the In0.125Al0.375Ga0.5N/In0.25Al0.625Ga0.125N heterojunction, pseudomorphic on AlN(0001) was studied in ML-HSE06+SOC, where its estimated energy gap of In0.25Al0.625Ga0.125N equals 3.22 eV.

The (101) surface of MgAlCrS4 (space group Imma) was studied in ML-r2SCAN, where its energy of occupied surface states above the valence band maximum equals 0.488 eV.

Y2ScZrBi4 (space group P2/m) was studied in ML-r2SCAN+rVV10, where its universal anisotropy equals 1.74.

Within ML-r2SCAN, Ca2NbIn4 (space group I4/mmm) is found to have an ε_2^inter(1 eV) of 20.6.

RbLiCdS2 (space group #119) was studied in ML-r2SCAN+rVV10 shifted to the HSE06 gap, where its Δn (long-wavelength limit) equals 0.032.

Within ML-r2SCAN, Na12Be3Zn2Ge2O15 (space group P-1) is found to have an effective hole mass for density of states calculations of 13.7 m_e.

ordered Mg0.5Cd0.5CaSe2 (space group #121) was studied in ML-r2SCAN+rVV10, where its universal anisotropy equals 3.8.

BiCo2F12 (space group P-1) was studied in ML-r2SCAN+U+rVV10, where its elastic modulus c11 equals 58 GPa.